Estimates, from a fitted model

For each compound: ML-estimated shear modulus [GPa]; ML-estimated volume per atom [Å³]
H6RuSc2 | 57 8.4
LaAl0.15Ni4.85 | 61 14.4
N2V | 190 8.3
AlN2Nb3 | 110 12.8
Si0.15Al0.87Fe0.834Cu0.146 | 90 12.6
Cl2Ge2O | 10 24
FeSc | 43 16.3
TcYb | 35 21
AgCs3O2 | 8 29
N2NiZr | 120 10.4
LuNiRe | 64 16.6
Cu9Eu2Mn3P7 | 49 14.9
Ba3Al2Ge3O12 | 47 14.8
CaPt6 | 80 17.3
AgAl3F12Ni | 44 11.7
HSn2 | 14 22